Estimates, from a fitted model

# ML-estimated formation enthalpy [eV per atom]; ML-estimated point of fusion [K]; ML-estimated highest phonon frequency [meV]
Cu₀.₆Zn₀.₄Cr₂S₄: -0.85 1600 50.1
CoLa: -0.09 1100 25.2
LiPrF₄: -4.03 1200 56.0
Ba5Fe7O14: -2.27 1900 87.9
Ca6Ge2Pd7O23: -1.68 1500 81.7
CeMo2: 0.00 1700 34.3
NbAl1.56Cu0.44: -0.47 1800 59.1
TbOs₂: -0.27 2600 31.4
Co₂YSi: -0.61 1700 45.2
Hf5Si3: -0.85 2800 48.3
LiNdO₂: -3.11 1900 68.5
C₆S₅Cl₂N₂: 0.21 490 238
Cs₃Na₂Br₃O₁₀: -0.96 730 95.2
KTm(MoO₄)₂: -2.53 1400 116
YOBr: -3.31 1700 65.5
CsYbF₄: -3.87 1300 56.5